| formula | symmetry | theory | remark | result |
|---|---|---|---|---|
| trigonal H7C6 | P321, no. 150 | ML-r2SCAN | - | high-frequency dielectric constant ε∞ (r2SCAN) 2.75 |
| palmierite-type Ba3V2O8(10-11) surface | - | ML-r2SCAN+rVV10 | - | ionization potential 4.77 eV |
| amorphous Si15.8Ge10.7Zn10.3O63.2 | - | ML-r2SCAN+rVV10 | a learned potential made the glass | per-atom formation energy -2.27 eV per atom |
| amorphous FeCrB (atomic ratio Fe:Cr:B = 82:4:14) | - | ML-r2SCAN | a learned potential made the glass | density 7.41 g/cm3 |